Neural-network predictions (not calculations)

| crystal | space group | method | remark | result |
|---|---|---|---|---|
| RbTbO2 | P6_3/mmc | ML-r2SCAN+rVV10 | 4f levels left out | predicted E_g 4.1 eV |
| FrRb14Ra7BrCl28 | I-42d | ML-r2SCAN+rVV10 | - | average electron effective mass 0.4 m₀ |
| ScNb3Si4 (001) | Pm | an ML model of the study of adsorption in HSE06+D4 (starting from r2SCAN's structures) | - | H* adsorption energy ΔE_ads (hybrid DFT, HSE06+D4) -0.4 eV |
| TiNb3S6 (001) | Pmma | ML-r2SCAN+rVV10 | - | surface energy σ 1.1 J/m² |